Formula  Symmetry  Method  C44 [GPa]
Hf2TaRhB8  P6/mmm, #191  ML-r2SCAN  173.3